Within ML-r²SCAN, non-crystalline Bi₄₇As₃₅Ga₁₈ (remark: a learned potential made the glass) is found to have a static dielectric constant of 28.6.
InAlP₂S₈ (Pm) was studied in ML-HSE, where its optical dielectric constant equals 4.42.
Within ML-r²SCAN+rVV10 with HSE06 band edges, cubic Y₂O₃(110) contacted by α-W(110) (remark: this method failed a lab check) is found to have an n-type Schottky barrier of 1.55 eV.
Within ML-r²SCAN+U, CaW2O6 (Pbcn) is found to have a modulus of rigidity of 49 GPa.
BeCu₂GePtO₅ (Cmc2₁) was studied in ML-r²SCAN+U, where its predicted electronic band gap equals 0.68 eV.
Ga₂O₃-La₂O₃-ZrO₂ glass (molar ratio 56:27.5:16.5) was studied in ML-r²SCAN+rVV10 (remark: a learned potential made the glass), where its formation energy relative to the pure elements equals -2.72 eV/atom.
NaPbPt₆O₈ (Pm3̄) was studied in ML-r²SCAN, where its unscreened plasma frequency ωp from the r²SCAN functional equals 2.83 eV.
Within ML-r²SCAN, K₂Hg₂SeO₆ (C2/m) is found to have a hole effective mass of 3.03 m₀.